Machine-learning estimates for real and hypothetical materials (not calculations):

Crystal & Symmetry & System & Method & Remark & Result \\
\hline
Li2Pd5Si & Pbam & (110) surface & ML-r2SCAN & - & surface energy per unit area 1.4 J/m² \\
Cr(110) on MgO(110) (rock salt structure) & - & - & ML-r2SCAN+rVV10 with HSE06 band edges & - & n-type SBH 2.5 eV \\
Ba2EuNbO6 & C2/m & migration of the O vacancy, ion charge: -2, path: the easiest & ML-r2SCAN on a learned potential's paths & - & migration barrier 0.5 eV \\
RbP3O8 & P-3 & (0001) surface plane & ML-r2SCAN & - & surface energy per unit area 0.3 J/m² \\
a-SiO2–Sc2O3–Al2O3–TiO2 (59 mol% SiO2, 20.5 mol% Sc2O3, 7.7 mol% Al2O3, 12.8 mol% TiO2) & - & - & ML-r2SCAN & a learned potential made the glass & ΔEf -3.2 eV per atom \\
Ca2MgO3 & Imm2 & - & ML-r2SCAN & without LO-TO splitting & top zone-centre optical mode 518 cm⁻¹ \\
C69N4 & R3 & C vacancy & ML-r2SCAN with HSE06 band edges & further charges may be stable & donor level (+/0) above Ev 0.2 eV \\
SrYMn2O6 & Pmn2_1 & - & ML-r2SCAN+U & - & ωp 2.9 eV \\
MnSnCoSe3 & Cmcm & - & ML-HSE06 & - & predicted band gap Eg 0.0 eV \\
LiLaNi & Pnma & (001) surface plane & ML-r2SCAN & - & E_ads of NH3 (r2SCAN) -0.7 eV \\
Al3GaNi3B & P-3m1 & - & ML-PBEsol & - & shear modulus G 72 GPa \\
a-Ge5Si8Te57Se30 (at.%) & - & - & ML-r2SCAN+D3 & a learned potential made the glass & predicted bandgap energy with band tails omitted 1.1 eV \\
LiFe2PbO & P4/mmm & (211) surface & ML-r2SCAN & - & vacuum work function 3.7 eV \\
LiGeSeS & P-1 & Mg on Li's site, in the growth that favours it most & ML-r2SCAN+rVV10 with HSE06 band edges & further charges may be stable & formation energy with the Fermi level at midgap 0.5 eV \\
Cu2SiO4 & I4_1/amd & - & ML-HSE06 & - & high-frequency dielectric constant 3.8 \\
monolayer InSe on Ta2Se & - & - & ML-r2SCAN+rVV10 with HSE06 band edges & this method failed a lab check & n-type SBH 0.1 eV \\
ScPd3(100) contact to CuGaSe2(101) & - & - & ML-r2SCAN+rVV10 with HSE06 band edges & this method failed a lab check & n-type SBH 0.6 eV \\
a-HfO2–Ta2O5–SiO2 (64.1 mol% HfO2, 28.2 mol% Ta2O5, 7.7 mol% SiO2) & - & - & ML-r2SCAN+rVV10 & a learned potential made the glass & energy of formation -3.3 eV per atom \\
Cd4BeS5 & I-4 & interstitial Ga, in the growth that favours it most & ML-r2SCAN with HSE06 band edges & further charges may be stable & formation energy with the Fermi level at midgap 1.6 eV \\
In & I4/mmm & dilute Zn solute & ML-r2SCAN & - & solution energy E_sol (elemental solute reference) 0.4 eV \\
a-SiO2–HfO2–ZrO2 (50 mol% SiO2, 35 mol% HfO2, 15 mol% ZrO2) & - & - & ML-r2SCAN+rVV10 & a learned potential made the glass & mass density 5.0 g/cm^3 \\
a-Ti39Nb32N29 (at.%) & - & - & ML-r2SCAN & a learned potential made the glass & mass density 6.3 g/cm^3 \\
ThOs2P2 & P4/nmm & (101) surface plane & ML-r2SCAN & - & surface energy per unit area 1.8 J/m² \\
a-HfO2–ZrO2–BaO–SiO2 (53 mol% HfO2, 20 mol% ZrO2, 17 mol% BaO, 10 mol% SiO2) & - & - & ML-r2SCAN & a learned potential made the glass & total dielectric constant (electronic + ionic) 16 \\